Task: estimate the ML-DFT-r2SCAN result for v_O^× in OPSrY (#166) (oxygen chemical potential at its upper limit).
Answer: defect formation energy 6.77 eV

Task: estimate the ML-DFT-r2SCAN result for v_Sn^× in radium titanium tin oxide RaTiSn3O9 (#2) (tin chemical potential at its upper limit).
Answer: defect formation energy 9.77 eV

Q: What does ML-DFT-r2SCAN give for v_C^× in cadmium carbide Cd2C (#164) (carbon chemical potential at its upper limit)?
A: The defect formation energy is 2.21 eV.

Task: estimate the ML-DFT-r2SCAN result for v_N^× in rubidium hafnium nitride RbHf5N6 (#187) (nitrogen chemical potential at its upper limit).
Answer: defect formation energy 3.85 eV

Task: estimate the ML-DFT-r2SCAN result for v_O^× in Ag2O4SeSi (#57) (oxygen chemical potential at its upper limit).
Answer: defect formation energy 2.87 eV

Task: estimate the ML-DFT-r2SCAN result for v_C^× in hafnium cobalt carbide Hf3CoC8 (#164) (carbon chemical potential at its upper limit).
Answer: defect formation energy -0.19 eV

Q: What does ML-DFT-r2SCAN give for v_W^× in tungsten nickel phosphide WNiP (#189) (tungsten chemical potential at its upper limit)?
A: The defect formation energy is -0.45 eV.

Q: What does ML-r2SCAN+U give for a neutral P vacancy in FeTi2O2(PO4)2 (P21/c) (P-rich)?
A: The defect formation energy is 9.17 eV.

Task: estimate the ML-DFT-r2SCAN result for a neutral O vacancy in MgHgP2O7 (P-1) (O-rich).
Answer: defect formation energy 3.33 eV

Q: What does ML-r2SCAN+rVV10 give for v_B^× in B2Ba4S5Te2 (#62) (boron chemical potential at its upper limit)?
A: The defect formation energy is 2.76 eV.

Q: What does ML-DFT-r2SCAN give for v_Cu^× in thallium copper tungsten nitride TlCu3WN4 (#4) (copper chemical potential at its upper limit)?
A: The defect formation energy is 0.86 eV.

Task: estimate the ML-r2SCAN+U result for v_N^× in C4H8K2N4NiO10 (#14) (nitrogen chemical potential at its upper limit).
Answer: defect formation energy 1.40 eV